Estimated by a model fitted to DFT

With estimated r2SCAN+rVV10, we obtain for P4132 Ta3Al2C(110) on Fm-3m Tl2PtCl6(110) (remark: this method failed a lab check: work of separation) a work of separation of 1.74 J/m².
With estimated r2SCAN+rVV10, we obtain for Zn(0001) on LaInO3(010) (orthorhombic perovskite structure) (remark: this method failed a lab check: a work of adhesion's change between two substrates) a work of separation of 1.75 J/m².
Calculations on the orthorhombic calcium stannate (010)/monoclinic zinc diarsenide (100) interface with estimated r2SCAN+rVV10 yield a work of separation of 1 J/m².
With estimated r2SCAN+rVV10, we obtain for the orthorhombic IrGe(011)/cubic SrHg(100) interface a work of separation of 2.3 J/m².
Calculations on the hexagonal Ti$_{2}$GaN(0001)/hexagonal SrPd$_{5}$(0001) interface with estimated r2SCAN+rVV10 yield a work of separation of 5.37 J/m².
Calculations on the hafnium disilicide (111) (C49 structure)/nickel(001) interface with estimated r2SCAN+rVV10 (remark: this method has passed no lab check, and failed one on pairs that react) yield a work of separation of 4.72 J/m².
Calculations on the trigonal zirconium ditelluride (0001)/trigonal tantalum hemicarbide (0001) interface with estimated r2SCAN+rVV10 yield a work of separation of 1.54 J/m².
Calculations on the orthorhombic AuSn$_{4}$(001)/hexagonal zirconium monotelluride (11-20) interface with estimated r2SCAN+rVV10 yield a work of separation of 1.25 J/m².
With estimated r2SCAN+rVV10, we obtain for the cubic Nb$_{3}$Au(100)/cubic boron nitride (100) interface (remark: this method failed a lab check: work of separation) a work of separation of 4.43 J/m².
With estimated r2SCAN+rVV10, we obtain for the cubic gallium antimonide (100)/tetragonal Cu$_{2}$ZnSiTe$_{4}$(001) interface a work of separation of 1.34 J/m².
Calculations on the TiAl-terminated Ti$_{3}$AlC(001) (antiperovskite structure)/chromium(110) interface with estimated r2SCAN+rVV10 (remark: this method has passed no lab check, and failed one on pairs that react) yield a work of separation of 3.33 J/m².
Calculations on Fd-3m HfW2(111) on F-43m NiMnSb(111) with estimated r2SCAN+rVV10 yield a work of separation of 4.22 J/m².
With estimated r2SCAN+rVV10, we obtain for the monoclinic Co$_{2}$Al$_{9}$(101)/cubic cesium hexachloroplatinate (111) interface (remark: this method failed a lab check: work of separation) a work of separation of 0.84 J/m².
Calculations on the tetragonal tin dioxide (101)/hexagonal InGaO$_{3}$(0001) interface with estimated r2SCAN+rVV10 yield a work of separation of 1.89 J/m².
Calculations on Fm-3m Cu(100) on I-42m Ag2ZnSnS4(001) with estimated r2SCAN+rVV10 (remark: this method failed a lab check: work of separation) yield a work of separation of 1.33 J/m².
With estimated r2SCAN+rVV10, we obtain for the tetragonal Mo$_{5}$Ge$_{3}$(110)/hexagonal niobium digermanide (10-10) interface a work of separation of 3.51 J/m².
With estimated r2SCAN+rVV10, we obtain for the monoclinic titanium trisulfide (001)/rhombohedral lithium niobate (11-20) interface a work of separation of 0.18 J/m².
Calculations on the tungsten disilicide (110) (molybdenum disilicide structure)/magnesium(0001) interface with estimated r2SCAN+rVV10 (remark: this method has passed no lab check, and failed one on pairs that react) yield a work of separation of 2.1 J/m².
With estimated r2SCAN+rVV10, we obtain for Pm-3n Nb3Au(111) on P63/mmc Ti2GaC(0001) a work of separation of 3.76 J/m².
With estimated r2SCAN+rVV10, we obtain for the cubic HfMo$_{2}$(100)/tetragonal hafnium dihydride (101) interface a work of separation of 3.21 J/m².
Calculations on Cmcm Gd3NbO7(010) on I4/mmm Na4OI2(001) with estimated r2SCAN+rVV10 yield a work of separation of 0.31 J/m².
With estimated r2SCAN+rVV10, we obtain for the hexagonal hafnium diboride (10-11)/tetragonal bismuth oxytelluride (103) interface (remark: this method failed a lab check: work of separation) a work of separation of 1.97 J/m².
Calculations on the cubic chromium(100)/orthorhombic Nb$_{3}$B$_{4}$(001) interface with estimated r2SCAN+rVV10 yield a work of separation of 3.73 J/m².
With estimated r2SCAN+rVV10, we obtain for the monoclinic titanium monoxide (20-1)/tetragonal KGa$_{3}$(112) interface (remark: this method failed a lab check: work of separation) a work of separation of 1.61 J/m².